Estimated by a model fitted to DFT

Task: estimate the ML-predicted r2SCAN+rVV10 result for a film of hexagonal MoC (10-10) on rhombohedral RbTbSe2 (10-11) (remark: this method failed a lab check: work of separation).
Answer: work of separation 0.58 J/m²

Q: What does ML-predicted r2SCAN+rVV10 give for Pnma PtSi(011) on P-421m BaS3(101) (remark: this method failed a lab check: work of separation)?
A: The work of separation is 1.09 J/m².

Q: What does ML-predicted r2SCAN+rVV10 give for a film of cubic CoAl (110) on hexagonal NbAu2 (10-10)?
A: The work of separation is 4.12 J/m².

Q: What does ML-predicted r2SCAN+rVV10 give for a film of cubic HfN (100) on cubic ScSb (100)?
A: The work of separation is 1.32 J/m².

Task: estimate the ML-predicted r2SCAN+rVV10 result for a film of CrB-type TaB (010) on monoclinic ZrSe3 (001) (remark: this method failed a lab check: work of separation).
Answer: work of separation 2.58 J/m²

Q: What does ML-predicted r2SCAN+rVV10 give for a film of cubic AcH2 (110) on tetragonal BaTiO3 (110) (remark: this method failed a lab check: work of separation)?
A: The work of separation is 1.93 J/m².

Task: estimate the ML-predicted r2SCAN+rVV10 result for Pm-3m TbHg(110) on Fd-3m LaNi2(111).
Answer: work of separation 2.31 J/m²

Q: What does ML-predicted r2SCAN+rVV10 give for a film of tetragonal NbPd3 (001) on cubic PtAl (100)?
A: The work of separation is 3.67 J/m².

Task: estimate the ML-predicted r2SCAN+rVV10 result for a film of cubic YMg (110) on tetragonal Zr5Te4 (100).
Answer: work of separation 1.25 J/m²

Task: estimate the ML-predicted r2SCAN+rVV10 result for a film of orthorhombic BaZnF4 (110) on orthorhombic LaGaO3 (100).
Answer: work of separation 1.46 J/m²

Task: estimate the ML-predicted r2SCAN+rVV10 result for a film of tetragonal TiAl (001) on trigonal Ta2C (0001).
Answer: work of separation 5.37 J/m²

Task: estimate the ML-predicted r2SCAN+rVV10 result for a film of C15 PrMg2 (111) on rhombohedral Ti8C5 (0001).
Answer: work of separation 2.92 J/m²

Q: What does ML-predicted r2SCAN+rVV10 give for R3m Sb2TeSe2(0001) on 4H SiC(0001)B?
A: The work of separation is 0.67 J/m².

Q: What does ML-predicted r2SCAN+rVV10 give for P63/mmc Re(0001) on C2/c Cu6Sn5(110)?
A: The work of separation is 3.03 J/m².

Q: What does ML-predicted r2SCAN+rVV10 give for a film of cubic LaPd3 (110) on α-Ti2Se (010)?
A: The work of separation is 2.96 J/m².

Q: What does ML-predicted r2SCAN+rVV10 give for a film of cubic TaC (100) on cubic V3Sb (100)?
A: The work of separation is 2.91 J/m².

Task: estimate the ML-predicted r2SCAN+rVV10 result for a film of orthorhombic InGaN2 (110) [wurtzite (10-10)] on wurtz-stannite Cu2HgSiSe4 (110).
Answer: work of separation 0.88 J/m²

Q: What does ML-predicted r2SCAN+rVV10 give for Pnma Cr3C2(001) on Pnma PdSi(111)?
A: The work of separation is 3.89 J/m².

Q: What does ML-predicted r2SCAN+rVV10 give for Pm-3m VRh3(100) on Fm-3m SrS(100) (remark: this method failed a lab check: work of separation)?
A: The work of separation is 1.4 J/m².

Task: estimate the ML-predicted r2SCAN+rVV10 result for a film of orthorhombic BiTi8O7 (010) on hexagonal ZnS (10-10) [4H polytype] (remark: this method failed a lab check: work of separation).
Answer: work of separation 0.83 J/m²

Task: estimate the ML-predicted r2SCAN+rVV10 result for a film of perovskite LaLuO3 (100) on cubic BaO (100).
Answer: work of separation 0.85 J/m²

Task: estimate the ML-predicted r2SCAN+rVV10 result for a film of cubic BeS (110) on tetragonal InGaAs2 (100) [zincblende (110)].
Answer: work of separation 0.25 J/m²

Task: estimate the ML-predicted r2SCAN+rVV10 result for a film of perovskite Ti3AlC (100) on cubic PbS (110) (remark: this method failed a lab check: work of separation).
Answer: work of separation 1.89 J/m²

Task: estimate the ML-predicted r2SCAN+rVV10 result for Ga (010) in contact with B-terminated MoB2 (0001) (remark: this method has passed no lab check, and failed one on pairs that react).
Answer: work of separation 2.27 J/m²